Estimated by a model fitted to DFT

| compound | symmetry | case | method | remark | result |
|---|---|---|---|---|---|
| rutile GeO2 | P42/mnm | magnesium atom occupying a germanium site paired with a hydrogen interstitial | ML-HSE06 | shallow levels aren't counted | (+1/0) level measured from the valence band maximum 0.54 eV |
| 4H-SiC | P63mc | Be interstitial adjacent to the Se-on-Si substitution | ML-estimated HSE06 | - | binding energy (positive if they attract) (between neutral defects) 1.03 eV |